Machine-learning estimates, not calculations

Task: estimate the surrogate DFT-HSE06 result for Niᵢ diffusion in polar orthorhombic HfO₂ (charge state +1).
Answer: migration barrier 1.7 eV

Q: What does ML-DFT-HSE06 give for the (Liᵢ–Feᵢ) defect complex in rutile SnO₂?
A: The E_b for neutral pair from neutral constituents (energy cost of separating the pair) is 0.23 eV.

Task: estimate the estimated DFT-HSE06 result for the (Naᵢ–Ca_Al) defect complex in wurtzite AlN (remark: shallow levels aren't counted).
Answer: (+/0) charge transition level above the VBM 0.65 eV

Task: estimate the surrogate DFT-HSE06 result for the (Crᵢ–Pd_Si) defect complex in diamond cubic Si (Fd-3m, cubic).
Answer: E_b for Pd_Si⁰ + Crᵢ⁺ → (Pd_Si–Crᵢ)⁺ (energy cost of separating the pair) 0.86 eV

Task: estimate the ML-DFT-HSE06 result for substitutional vanadium on the C site complexed with substitutional F on the C site in 4H-SiC (remark: shallow levels aren't counted).
Answer: (0/-) charge transition level above the VBM 2.75 eV

Task: estimate the ML-estimated DFT-HSE06 result for La on Sc's site next to interstitial H in cubic Sc2O3 (Ia-3).
Answer: E_b for neutral pair from neutral constituents (energy cost of separating the pair) 0.07 eV

Task: estimate the ML-estimated DFT-HSE06 result for the (V_Be–Zr_Be) defect complex in wurtzite BeO.
Answer: E_b for Fermi level at the conduction band minimum (energy cost of separating the pair) -1.03 eV

Q: What does estimated DFT-HSE06 give for the (Cd_Si–C_Si) defect complex in alpha-quartz SiO₂ (P3₂21, trigonal)?
A: The E_b for Fermi level at the valence band maximum (energy cost of separating the pair) is 0.9 eV.

Q: What does ML-predicted DFT-HSE06 give for the (Hᵢ–Ag_Ga) defect complex in zincblende GaP (F-43m, cubic) (remark: shallow levels aren't counted)?
A: The (0/-) charge transition level above the VBM is 0.36 eV.

Task: estimate the ML-estimated DFT-HSE06 result for the (Te_As–Sb_Al) defect complex in B3 AlAs (remark: shallow levels aren't counted).
Answer: (2+/+) charge transition level above the VBM 0.63 eV

Q: What does ML-estimated DFT-HSE06 give for the (Si_Al–Ba_Al) defect complex in theta-Al₂O₃?
A: The E_b for Ba_Al⁻ + Si_Al⁺ → (Ba_Al–Si_Al)⁰ (energy cost of separating the pair) is 0.8 eV.

Task: estimate the surrogate DFT-HSE06 result for the (Niᵢ–Be_In) defect complex in zincblende InP (remark: shallow levels aren't counted).
Answer: (+/0) charge transition level above the VBM 0.65 eV